Estimates, from a fitted model

Columns: ML-estimated thermal conductivity λ [W/(cm K)]; ML-estimated volume per atom [Å³]; ML-estimated formation energy [eV/atom]
Ho1.96Ni0.04O3: 0.071, 14.7, -3.9
Zr0.36Ti0.64CoSb: 0.135, 17.5, -0.70
K6MgS4 [P6_3mc]: 0.0160, 29, -1.4
Ba4ErB3O10: 0.0157, 15.0, -3.2
ScGaTe3 [Ama2]: 0.0142, 31, -0.9
As2PtO7: 0.126, 11.9, -1.1
Ca0.48Sr0.52F2: 0.0435, 14.9, -4.2
As3CeCuP3Si3: 0.0246, 20, -0.51
CuSeO4 (copper(II) selenate) [Pmn2_1]: 0.0318, 12.3, -0.8
Li6Ho0.6Gd0.4B3O9: 0.0263, 9.9, -2.8
Ho1.98Ti0.02O3: 0.076, 14.8, -3.9
CuMg(SiO3)2: 0.051, 10.5, -2.7
Sr2GeS0.8Se3.2: 0.0088, 28, -1.5
Tm10S14O: 0.0208, 22, -2.5
Gd2Pb4O7: 0.0173, 18.1, -2.1
Li2TlBiF8: 0.0101, 12.7, -2.5